Rough figures, taken from calculations and perturbed at random

compound, space group, case, method, remark, result
monoclinic hafnium dioxide, "P2₁/c, no. 14", substitutional nitrogen impurity at the oxygen site paired with a substitutional strontium impurity at the hafnium site, approximate DFT-HSE06, N_O–Sr_Hf(0) has rearranged away from the named sites; the host may rearrange around N_O–Sr_Hf(0); the host may rearrange around Sr_Hf(0), binding energy (positive if they attract) (between neutral defects) 1.94 eV
baddeleyite (zirconium oxide), -, substitutional calcium impurity at the zirconium site paired with hydrogen at an interstitial site, approximate DFT-HSE06, the host may rearrange around Ca_Zr–H_i(+1); the host may rearrange around Ca_Zr(0), binding energy (positive if they attract) (Ca_Zr(0) + H_i(+1) → Ca_Zr–H_i(+1)) 0.97 eV
wurtzite AlN, P63mc, Be on Al's site next to Ga on Al's site, approximate DFT-HSE06, -, binding energy (positive if they attract) (Be_Al(0) + Ga_Al(0) → Be_Al–Ga_Al(0)) 0.19 eV
HfSiO₄ (hafnium orthosilicate), "I4₁/amd, no. 141", substitutional nitrogen impurity at the oxygen site paired with silicon on the hafnium site, approximate DFT-HSE06, N_O–Si_Hf(+4) may not be converged, binding energy (positive if they attract) (N_O(+4) + Si_Hf(0) → N_O–Si_Hf(+4)) 3.49 eV
wurtzite GaN, P63mc, Cd on Ga's site next to In on Ga's site, approximate DFT-HSE06, -, binding energy (positive if they attract) (Cd_Ga(0) + In_Ga(0) → Cd_Ga–In_Ga(0)) 0.18 eV
InGaZnO4, P2/m, "Li on Zn's site next to Sn on In's site, an ordered alloy", approximate DFT-HSE06, -, binding energy (positive if they attract) (between neutral defects) 2.37 eV
ordered Hf₀.₅Zr₀.₅O₂, "Pc, no. 7", "hafnium vacancy paired with hydrogen at an interstitial site, modeled as an ordered alloy", approximate DFT-HSE06, the host may rearrange around v_Hf–H_i(+2); a lower state of v_Hf–H_i(+2) may be missing; v_Hf(0) can rearrange into a lower defect; the host may rearrange around v_Hf(0); v_Hf can rearrange into a lower defect, binding energy (positive if they attract) (v_Hf(0) + H_i(+1) + h⁺ → v_Hf–H_i(+2)) 1.43 eV
2H-tungsten disulphide, "P6₃/mmc, no. 194", substitutional carbon impurity at the sulfur site paired with the tungsten vacancy, approximate DFT-HSE06, -, binding energy (positive if they attract) (C_S(0) + v_W(0) → C_S–v_W(0)) 1.77 eV
diamond-cubic Ge, Fd-3m, Ga on Ge's site next to Sb on Ge's site, approximate DFT-HSE06, -, binding energy (positive if they attract) (Ga_Ge(-1) + Sb_Ge(+1) → Ga_Ge–Sb_Ge(0)) 0.42 eV
rhombohedral perovskite lanthanum aluminum oxide, -, substitutional calcium impurity at the lanthanum site paired with the oxygen vacancy, approximate DFT-HSE06, -, binding energy (positive if they attract) (Ca_La(-1) + v_O(0) → Ca_La–v_O(-1)) -0.23 eV
diamond cubic Si, Fd-3m, Bi on Si's site next to Sb on Si's site, approximate DFT-HSE06, -, binding energy (positive if they attract) (between neutral defects) -0.3 eV
zinc blende aluminum arsenide, "F4̄3m, no. 216", substitutional tellurium impurity at the arsenic site paired with the arsenic vacancy, approximate DFT-HSE06, Te_As–v_As can rearrange into a lower defect, binding energy (positive if they attract) (Te_As(+1) + v_As(-1) → Te_As–v_As(0)) 0.71 eV
BN (boron nitride), "F4̄3m, no. 216", substitutional beryllium impurity at the boron site paired with a substitutional carbon impurity at the boron site, approximate DFT-HSE06, -, binding energy (positive if they attract) (Be_B(-1) + C_B(+1) → Be_B–C_B(0)) 0.66 eV
wurtzite zinc(II) oxide, -, substitutional sodium impurity at the zinc site paired with a substitutional sulfur impurity at the oxygen site, approximate DFT-HSE06, a level of Na_Zn may be missing, binding energy (positive if they attract) (between neutral defects) 0.65 eV
zinc-blende ZnS, F-43m, Na on Zn's site next to interstitial H, approximate DFT-HSE06, -, binding energy (positive if they attract) (Na_Zn(-1) + H_i(-1) → Na_Zn–H_i(-2)) 0.14 eV
beta-gallia, "C2/m, no. 12", substitutional zinc impurity at the gallium site paired with a substitutional zinc impurity at the gallium site, approximate DFT-HSE06, the host may rearrange around Zn_Ga–Zn_Ga(+1), binding energy (positive if they attract) (Zn_Ga(0) + Zn_Ga(+1) → Zn_Ga–Zn_Ga(+1)) 1.1 eV
rock salt magnesia, -, substitutional nitrogen impurity at the oxygen site paired with a substitutional titanium impurity at the magnesium site, approximate DFT-HSE06, -, binding energy (positive if they attract) (N_O(0) + Ti_Mg(+2) → N_O–Ti_Mg(+2)) 0.01 eV
bixbyite indium sesquioxide, -, substitutional gallium impurity at the indium site paired with a substitutional zinc impurity at the indium site, approximate DFT-HSE06, -, binding energy (positive if they attract) (Ga_In(0) + Zn_In(-1) → Ga_In–Zn_In(-1)) 0.04 eV
zircon-type ZrSiO₄, -, substitutional aluminum impurity at the silicon site paired with a substitutional fluorine impurity at the oxygen site, approximate DFT-HSE06, -, binding energy (positive if they attract) (Fermi level at the valence band's top) 0.14 eV
α-Al2O3, R-3c, vacancy of Al next to interstitial H, approximate DFT-HSE06, the host may rearrange around v_Al–H_i(+2); the host may rearrange around v_Al(+1); v_Al can rearrange into a lower defect, binding energy (positive if they attract) (v_Al(+1) + H_i(+1) → v_Al–H_i(+2)) 1.84 eV
zinc blende gallium(III) arsenide, -, substitutional boron impurity at the gallium site paired with the gallium vacancy, approximate DFT-HSE06, B_Ga–v_Ga can rearrange into a lower defect; v_Ga can rearrange into a lower defect, binding energy (positive if they attract) (B_Ga(0) + v_Ga(0) → B_Ga–v_Ga(0)) 0.28 eV
hexagonal lanthanum(III) oxide, -, substitutional fluorine impurity at the oxygen site paired with a substitutional zirconium impurity at the lanthanum site, approximate DFT-HSE06, a level of F_O–Zr_La(-2) may be missing, binding energy (positive if they attract) (F_O(-1) + Zr_La(-1) → F_O–Zr_La(-2)) 0.45 eV
zinc blende indium(III) phosphide, "F4̄3m, no. 216", substitutional carbon impurity at the phosphorus site paired with a substitutional magnesium impurity at the indium site, approximate DFT-HSE06, -, binding energy (positive if they attract) (C_P(-1) + Mg_In(-1) → C_P–Mg_In(-2)) -0.46 eV
2H-tungsten diselenide, "P6₃/mmc, no. 194", substitutional phosphorus impurity at the selenium site paired with a substitutional phosphorus impurity at the selenium site, approximate DFT-HSE06, P_Se–P_Se(-1) has its parts in two layers, binding energy (positive if they attract) (P_Se(-1) + P_Se(0) → P_Se–P_Se(-1)) 0.08 eV